{"formula": "intermetallic Mo2Pd3", "sg": "Immm, #71", "xc": "ML-r²SCAN", "P-wave velocity V_P [km/s]": 5.71}
{"formula": "iridium silicide (Ir12Si5)", "sg": "P4/n, #85", "xc": "ML-r²SCAN", "P-wave velocity V_P [km/s]": 5.13}
{"formula": "Sn4Te3S4", "sg": "P1, #1", "xc": "ML-r2SCAN+rVV10", "P-wave velocity V_P [km/s]": 2.66}
{"formula": "La5SiNi6", "sg": "C2/m", "xc": "ML-r²SCAN", "P-wave velocity V_P [km/s]": 3.62}
{"formula": "Sc4ZnIn3", "sg": "P4/mmm", "xc": "ML-r²SCAN", "P-wave velocity V_P [km/s]": 4.68}
{"formula": "Sc2MgTeRh4", "sg": "R-3m, #166", "xc": "ML-r²SCAN", "P-wave velocity V_P [km/s]": 4.96}
{"formula": "strontium palladium silver silicide (Sr2Pd3AgSi4)", "sg": "P-4m2, #115", "xc": "ML-r²SCAN", "P-wave velocity V_P [km/s]": 5.01}
{"formula": "SbBiPa2O8", "sg": "P-1, #2", "xc": "ML-r²SCAN", "P-wave velocity V_P [km/s]": 4.35}